ordered InAs0.75P0.25 (space group Pmm2, #25), Mg on the In site, in the growth limit that most favours this defect / ML-r2SCAN+rVV10 with HSE06 band edges (remark: further charges may be stable) / defect formation energy at the valence band maximum (q = 0) 0.9 eV
ordered Ta0.5Nb0.5ON (space group C2/m, #12), neutral O vacancy / ML-PBEsol / vacancy-induced Δμ_tot 0.00 μ_B
PtCuZn3Sn2 (space group P63/mmc, #194) / ML-r²SCAN / elastic modulus (E) 106 GPa
Ti2Mn6Nb3Cu2Pd3 (space group C2/m, #12) / ML-r²SCAN / interband contribution to ε_2 at 0.5 eV 86
Cs2SOF4 (space group Cmcm, #63) / ML-r²SCAN / estimated lowest direct bandgap 5.4 eV
RbBa2SbO5 (space group Immm, #71) / ML-HSE06 / estimated electronic band gap E_g with SOC included 4.1 eV
YZr3Ge2 (space group Fmm2, #42) / ML-r²SCAN / lowest bare plasma energy over all polarisations 2.3 eV
TaTi8VNi8Ag4C4 (space group I4/m) / ML-r²SCAN / Poisson ratio (ν) 0.32
Nb4GeSb2 (space group I4/mcm, #140) / ML-r²SCAN / universal anisotropy 0.09
Ba2In7Ge (space group P-4m2, #115) / ML-r²SCAN / bulk modulus (K) 41 GPa
B4SbAs3 (210) surface (space group P-43m, #215), from the bulk band edges / ML-r2SCAN+rVV10 / E_vac − E_CBM 3.9 eV
MgTi2S6 (space group P-3m1, #164) / ML-r2SCAN+rVV10 / bulk modulus (K) 33 GPa